Values estimated by a neural network for real and hypothetical materials

1. CuSO3 in C2/m: ML-r2SCAN+rVV10 predicted derivative of the smallest direct gap with respect to ln V -0.05 eV
2. orthorhombic BeBr$_2$ in #72: ML-r2SCAN+rVV10 predicted derivative of the smallest direct gap with respect to ln V 2.20 eV
3. monoclinic Na$_3$ScI$_6$ in #14: ML-r2SCAN predicted derivative of the smallest direct gap with respect to ln V 0.51 eV
4. orthorhombic K$_3$Rb$_2$Ta$_3$Si$_5$P$_2$O$_{25}$ in #63: ML-r2SCAN predicted derivative of the smallest direct gap with respect to ln V -2.82 eV
5. tetragonal Cs$_3$K$_2$GaMo$_4$O$_{16}$ in #122: ML-r2SCAN predicted derivative of the smallest direct gap with respect to ln V -0.08 eV
6. monoclinic CeErS$_3$ in #11: ML-r2SCAN+rVV10 (remark: 4f levels left out) predicted derivative of the smallest direct gap with respect to ln V 4.94 eV
7. tetragonal Ga$_2$SbN in #122: ML-r2SCAN predicted derivative of the smallest direct gap with respect to ln V -5.01 eV
8. Lu2HfO5 in Cmcm: ML-r2SCAN predicted derivative of the smallest direct gap with respect to ln V -2.14 eV
9. Ca3LaFe2O8 in Amm2: ML-r2SCAN+U predicted derivative of the smallest direct gap with respect to ln V 0.34 eV
10. rhombohedral AuScO$_2$ in #166: ML-r2SCAN predicted derivative of the smallest direct gap with respect to ln V 1.42 eV
11. monoclinic CuFeCr$_2$O$_8$ in #12: ML-r2SCAN+U predicted derivative of the smallest direct gap with respect to ln V 0.79 eV
12. Sr6Mg9Mn6Ge5Sb4O45 in P-1: ML-r2SCAN+U predicted derivative of the smallest direct gap with respect to ln V 0.89 eV
13. Fe2CoS2O8F5 in P4/nmm: ML-r2SCAN+U predicted derivative of the smallest direct gap with respect to ln V -1.31 eV
14. As2Ti3O11 in P21/c: ML-r2SCAN predicted derivative of the smallest direct gap with respect to ln V -2.08 eV
15. triclinic RbNaLa$_2$Hg$_2$Te$_6$ in #2: ML-r2SCAN+rVV10 predicted derivative of the smallest direct gap with respect to ln V 1.00 eV
16. C18H18N8Pd in P-1: ML-r2SCAN+rVV10 predicted derivative of the smallest direct gap with respect to ln V 0.85 eV
17. triclinic TlC$_6$OF$_5$ in #2: ML-r2SCAN+rVV10 predicted derivative of the smallest direct gap with respect to ln V 0.64 eV
18. rhombohedral Y$_2$ZnAs$_2$Se in #160: ML-r2SCAN+rVV10 predicted derivative of the smallest direct gap with respect to ln V 1.14 eV
19. monoclinic LaMoBO$_6$ in #14: ML-r2SCAN predicted derivative of the smallest direct gap with respect to ln V 1.73 eV
20. rhombohedral CaAl$_2$Bi$_2$O$_7$ in #155: ML-r2SCAN predicted derivative of the smallest direct gap with respect to ln V 1.75 eV
21. monoclinic RhGeF$_6$ in #12: ML-r2SCAN+U predicted derivative of the smallest direct gap with respect to ln V -0.20 eV
22. CuZr3V2(AsO4)6 in P-1: ML-r2SCAN+U predicted derivative of the smallest direct gap with respect to ln V -0.45 eV
23. orthorhombic MgSnH$_2$IClO$_8$ in #62: ML-r2SCAN+rVV10 predicted derivative of the smallest direct gap with respect to ln V -0.66 eV
24. monoclinic Ca$_2$GeS$_4$ in #9: ML-r2SCAN predicted derivative of the smallest direct gap with respect to ln V 0.92 eV